Properties predicted by machine learning for real and hypothetical materials (not calculations)

LaGdSc2O6 (space group Pnma)
functional: ML-r2SCAN+U
volume dependence of the magnetic moment, ∂ln m/∂ln V: 0.04

rhombohedral AuBa2Zn (space group R3m, No. 160)
functional: ML-optB86b-vdW
magnetic moment per atom: 0.008 Bohr magnetons per atom

orthorhombic NNiTa (space group Amm2, No. 38)
functional: ML-r²SCAN
C_abs/V of a small sphere in water (700–1350 nm): 4.45 μm²/μm³

tetragonal ErRhSn (space group P4/nmm, No. 129)
functional: ML-r²SCAN
13 component of the elastic stiffness tensor in Voigt notation: 82 GPa

monoclinic Al12Ir3Ta12W (space group P21/m, No. 11)
functional: ML-r²SCAN
ρ_calc: 12.0 g cm⁻³

trigonal ordered In0.5Al0.5Se0.5S0.5 (space group P-3m1, No. 164)
functional: ML-r2SCAN+rVV10 shifted to the HSE06 gap
refractive index along the c axis at 589 nm: 2.79

tetragonal Co2Si3 (space group P-4c2, No. 116)
functional: ML-r²SCAN
33 component of the elastic stiffness tensor in Voigt notation: 320 GPa

tetragonal AsHf4Sn2 (space group I4/mmm, No. 139)
functional: ML-r²SCAN
hyperbolic bandwidth: 0.000 eV